Machine-learning estimates, not calculations

## P$\bar{3}$m1 BaMg$_2$P$_2$(10$\bar{1}$1)/Pm$\bar{3}$m CsPbBr$_3$(100)
surrogate r2SCAN+rVV10 results
ideal work of separation: 0.68 J/m^2

## Cd(0001) on WO3(−101) (monoclinic tungsten trioxide structure)
surrogate r2SCAN+rVV10 results
remark: this method failed a lab check: a work of adhesion's change between two substrates
ideal work of separation: 0.57 J/m^2

## P6$_3$/mmc Mg(10$\bar{1}$1)/P6$_3$/mmc Hf(10$\bar{1}$1)
surrogate r2SCAN+rVV10 results
ideal work of separation: 2.8 J/m^2

## Fm$\bar{3}$m Rh$_2$P(100)/Pbam Ru$_5$Si$_3$(110)
surrogate r2SCAN+rVV10 results
ideal work of separation: 4.93 J/m^2

## Fm$\bar{3}$m NbN(100)/P2$_1$/c Co$_2$Al$_9$(001)
surrogate r2SCAN+rVV10 results
ideal work of separation: 2.24 J/m^2

## P$\bar{6}$m2 MoC(11$\bar{2}$0)/I4/mmm Dy$_2$O$_2$Te(101)
surrogate r2SCAN+rVV10 results
remark: this method failed a lab check: work of separation
ideal work of separation: 1.57 J/m^2

## Pt(001) deposited on NbC(110)
surrogate r2SCAN+rVV10 results
remark: this method has passed no lab check, and failed one on pairs that react
ideal work of separation: 4.69 J/m^2

## P42/mnm CoGa3(100) on P-6m2 TaN(10-10)
surrogate r2SCAN+rVV10 results
ideal work of separation: 1.75 J/m^2

## Pt3Sn(111) on TaB(111) (CrB structure)
surrogate r2SCAN+rVV10 results
remark: this method has passed no lab check, and failed one on pairs that react
ideal work of separation: 3.9 J/m^2

## Im-3m Ta(100) on Pm-3m KTaO3(110)
surrogate r2SCAN+rVV10 results
remark: this method failed a lab check: work of separation
ideal work of separation: 2.14 J/m^2

## Ca(111) on Li2SiO3(100) (lithium metasilicate structure)
surrogate r2SCAN+rVV10 results
remark: this method failed a lab check: a work of adhesion's change between two substrates
ideal work of separation: 0.56 J/m^2

## C2/m CoGe(100)/P6$_3$/mmc Os(0001)
surrogate r2SCAN+rVV10 results
ideal work of separation: 4 J/m^2